Estimated by a model fitted to DFT

Task: estimate the surrogate r²SCAN+rVV10 result for cubic trivanadium silicide (110) on top of C15 NdPt₂(110).
Answer: work of separation 4.36 J/m²

Q: What does surrogate r²SCAN+rVV10 give for orthorhombic hafnium monosilicide (110) on top of orthorhombic yttrium fluoride (111) (remark: this method failed a lab check: work of separation)?
A: The work of separation is 0.95 J/m².

Q: What does surrogate r²SCAN+rVV10 give for I41/a BaWO4(001) on P4mm BaTiO3(100)?
A: The work of separation is 1.18 J/m².

Task: estimate the surrogate r²SCAN+rVV10 result for cubic TiIr₃(110) on top of β-Ta₂N(10-10).
Answer: work of separation 4.92 J/m²

Q: What does surrogate r²SCAN+rVV10 give for cubic Ni₃Ge(111) on top of L12 HfIr₃(111)?
A: The work of separation is 4.36 J/m².

Task: estimate the surrogate r²SCAN+rVV10 result for antifluorite dirhodium phosphide (111) on top of monoclinic Ti₈Se₃(001).
Answer: work of separation 3.23 J/m²

Task: estimate the surrogate r²SCAN+rVV10 result for rhombohedral Bi₃Se₄(0001) on top of hexagonal InGaO₃(0001) (remark: this method failed a lab check: work of separation).
Answer: work of separation 0.28 J/m²

Q: What does surrogate r²SCAN+rVV10 give for orthorhombic Ca₃SiO(001) on top of orthorhombic calcium titanate (001)?
A: The work of separation is 1 J/m².

Task: estimate the surrogate r²SCAN+rVV10 result for rock-salt thorium monophosphide (100) on top of tetragonal Sr₄As₂O(001) (remark: this method failed a lab check: work of separation).
Answer: work of separation 0.72 J/m²

Task: estimate the surrogate r²SCAN+rVV10 result for fcc platinum(111) on top of cubic Ca₃BiN(110) (remark: this method failed a lab check: work of separation).
Answer: work of separation 1.78 J/m²

Task: estimate the surrogate r²SCAN+rVV10 result for a zirconium(0001) coating on tantalum hemicarbide (01−12) (anti-CdI2 type) (remark: this method has passed no lab check, and failed one on pairs that react).
Answer: work of separation 3.98 J/m²

Task: estimate the surrogate r²SCAN+rVV10 result for fcc rhodium(100) on top of orthorhombic Bi₂TeO₅(100) (remark: this method failed a lab check: work of separation).
Answer: work of separation 1.41 J/m²

Q: What does surrogate r²SCAN+rVV10 give for orthorhombic copper monotelluride (001) on top of bcc niobium(110)?
A: The work of separation is 2.11 J/m².

Task: estimate the surrogate r²SCAN+rVV10 result for a lead(001) coating on yttrium orthovanadate (100) (zircon type) (remark: this method failed a lab check: a work of adhesion's change between two substrates).
Answer: work of separation 0.39 J/m²

Task: estimate the surrogate r²SCAN+rVV10 result for tetragonal tin(100) on top of bcc molybdenum(110).
Answer: work of separation 3.28 J/m²

Task: estimate the surrogate r²SCAN+rVV10 result for orthorhombic dimolybdenum carbide (111) on top of cubic Mo₃Ge(100).
Answer: work of separation 4.81 J/m²

Q: What does surrogate r²SCAN+rVV10 give for hexagonal Ta₂AlC(0001) on top of cubic lanthanum monoselenide (100)?
A: The work of separation is 2.07 J/m².

Task: estimate the surrogate r²SCAN+rVV10 result for P63/mmc Ti(0001) on P-1 Ca2V2O7(001) (remark: this method failed a lab check: work of separation).
Answer: work of separation 3.2 J/m²

Q: What does surrogate r²SCAN+rVV10 give for layered lithium niobite (0001) on top of rock-salt magnesium oxide (100)?
A: The work of separation is 0.84 J/m².

Q: What does surrogate r²SCAN+rVV10 give for hexagonal Mo₂GaC(0001) on top of tetragonal magnesium silicon arsenide (100) (remark: this method failed a lab check: work of separation)?
A: The work of separation is 3.35 J/m².

Task: estimate the surrogate r²SCAN+rVV10 result for fcc copper(100) on top of titanium disilicide (001) [Cmcm].
Answer: work of separation 2.93 J/m²

Task: estimate the surrogate r²SCAN+rVV10 result for Pm-3m ZrIr3(111) on P-62m Pt2Ge(11-21).
Answer: work of separation 4 J/m²

Q: What does surrogate r²SCAN+rVV10 give for orthorhombic SrCaSn(001) on top of hexagonal silicon nitride (10-10)?
A: The work of separation is 1.86 J/m².

Q: What does surrogate r²SCAN+rVV10 give for hexagonal tungsten carbide (11-20) on top of rhombohedral RbLaSe₂(0001) (remark: this method failed a lab check: work of separation)?
A: The work of separation is 0.32 J/m².

Q: What does surrogate r²SCAN+rVV10 give for tetragonal zirconium monosulfide (001) on top of tetragonal bismuth oxyfluoride (001) (remark: this method failed a lab check: work of separation)?
A: The work of separation is 1.1 J/m².

Task: estimate the surrogate r²SCAN+rVV10 result for tetragonal trinickel phosphide (110) on top of pyrite-type platinum diarsenide (110) (remark: this method failed a lab check: work of separation).
Answer: work of separation 2.21 J/m²

Task: estimate the surrogate r²SCAN+rVV10 result for Pm-3m ZrIr3(110) on R-3m PtCoO2(01-12).
Answer: work of separation 3.03 J/m²

Task: estimate the surrogate r²SCAN+rVV10 result for Fm-3m Ir(111) on Pnma Co2Si(001).
Answer: work of separation 4.86 J/m²

Task: estimate the surrogate r²SCAN+rVV10 result for Fm-3m InTe(100) on Fm-3m Pt(100).
Answer: work of separation 2.45 J/m²

Q: What does surrogate r²SCAN+rVV10 give for γ′-Cu₃Al(100) on top of AlB2-type ytterbium disilicide (11-21)?
A: The work of separation is 2.33 J/m².

Task: estimate the surrogate r²SCAN+rVV10 result for I4/mmm Pt2Si(101) on Pnma Ni2Si(001).
Answer: work of separation 3.24 J/m²

Q: What does surrogate r²SCAN+rVV10 give for cubic beryllium selenide (100) on top of trigonal lanthanum oxide (01-11)?
A: The work of separation is 1.36 J/m².